CsICl2 (01-12) on IrO2 (110) | ML-r2SCAN+rVV10 (remark: this method failed a lab check) | work of separation: 1.07 J/m²
AgInTe2 (110) on Nb2O5 (001) | ML-r2SCAN+rVV10 (remark: this method failed a lab check) | work of separation: 0.35 J/m²
Nb (110) on La3TaO7 (001) | ML-r2SCAN+rVV10 (remark: this method failed a lab check) | work of separation: 1.90 J/m²
FeCo (110) on TaNi2 (110) | ML-r2SCAN+rVV10 (remark: this method failed a lab check) | work of separation: 4.93 J/m²
P212121 As2O5(100) on Pnma Pd3B(110) | ML-r2SCAN+rVV10 (remark: this method failed a lab check) | work of separation: 1.81 J/m²
InSbS3 (001) on CdSnP2 (110) | ML-r2SCAN+rVV10 (remark: this method failed a lab check) | work of separation: 0.38 J/m²
ZnSe2 (100) on KBr (110) | ML-r2SCAN+rVV10 (remark: this method failed a lab check) | work of separation: 0.29 J/m²
DyH2 (111) on YMg (110) | ML-r2SCAN+rVV10 (remark: this method failed a lab check) | work of separation: 1.55 J/m²
Pn-3m Cu2O(111) on Pmn21 Cu2CdSiS4(110) | ML-r2SCAN+rVV10 (remark: this method failed a lab check) | work of separation: 0.96 J/m²
P63/m Si3N4(0001) on F-43m ZrCoBi(100), fit 3 | ML-r2SCAN+rVV10 (remark: this method failed a lab check) | work of separation: 2.67 J/m²
ThTe (100) on CuAlTe2 (110), fit 2 | ML-r2SCAN+rVV10 (remark: this method failed a lab check) | work of separation: 2.15 J/m²
rhombohedral InSe (0001) on Sr3Ti2O7 (001), fit 2 | ML-r2SCAN+rVV10 (remark: this method failed a lab check) | work of separation: 0.31 J/m²